Q: What does ML-r²SCAN with HSE06's shift give for amorphous Ge50Sb13Se27Si10 (remark: a learned potential made the glass; this method failed a lab check)?
A: The predicted Eg (Tauc) is 0.5 eV.